Estimates, from a fitted model

For each compound: ML-estimated energy gap [eV]; ML-estimated thermal conductivity [W/mK]
NdHfAgSe₄ = 1.23 0.82
Eu₂CrErSO₅ = 1.83 3.51
CaTi₂NiO₆ [P4₂mc] = 2.37 2.49
Cd₀.₅Mg₀.₅Te = 2.37 2.53
KBa₂Sc₄Cr₂F₂₃ = 4.63 1.32
As₄S₄.₇₅O₀.₂₅ = 2.36 1.32
BaEr₂PdO₅ = 2.48 2.14
HSbO3 = 3.93 8.7
CoBi₂I₂O₁₁ = 2.25 1.62
Y₄Se₃O₄ = 1.86 3.75
Rb₀.₉₄Cs₀.₀₆I = 5.83 1.48
strontium scandate = 5.49 4.48
Pr₂HfO₅ = 4.55 2.85
Cu₂Sn₀.₁₅Si₀.₈₅S₃ = 2.04 1.47
SrS₀.₈O₀.₂ = 4.03 4.23
VK₂I₃O₁₁ = 2.63 0.92
Ge₀.₉₄Sn₀.₀₆Te₂ [P3̄m1] = 0.30 1.09
Y0.995Ba0.005PO4 = 8.59 9.5
Ga1.92Fe0.08O3 = 4.28 9.2
Cs5GaS4 [Pbca] = 3.35 0.63
BaGe₀.₉₄Si₀.₀₆S₃ = 3.00 0.93
K₂Mo₃Se₃O₁₆ = 3.10 1.62
Tl1.65Cd0.35Mg2O7 = 2.74 3.72
Ba₃Si₀.₇Bi₂.₃Se₈ = 1.00 0.403